Learned estimates of DFT results for known or invented materials (not simulated directly).

Task: estimate the ML-r²SCAN result for TaNb on amorphous SiO2 (remark: a learned potential made the glass).
Answer: unrelaxed work of separation 2.51 J/m²

Task: estimate the ML-r²SCAN result for the crystalline TcW/SiO2 interface (remark: a learned potential made the glass).
Answer: unrelaxed work of separation 1.62 J/m²

Q: What does ML-r²SCAN give for the Mg3Lu/HfO2 interface (remark: a learned potential made the glass)?
A: The unrelaxed work of separation is 2.37 J/m².

Task: estimate the ML-r²SCAN result for the Ga3Zr/Al2O3 interface (remark: a learned potential made the glass).
Answer: unrelaxed work of separation 0.84 J/m²